At the ML-HSE06+SOC level, the interface of MgxZn1−xO (x = 0.125) with In0.125Al0.5Ga0.375N, coherently strained to (0001)-oriented AlN (remark: this method failed a lab check) shows an electron barrier from the first layer into the second of 0.37 eV. According to ML-HSE06+SOC, In0.875Ga0.125As/In0.5Ga0.5As0.75Sb0.25 on In0.65Ga0.35As(001) (remark: this method failed a lab check) has an electron barrier from the first layer into the second of 0.23 eV.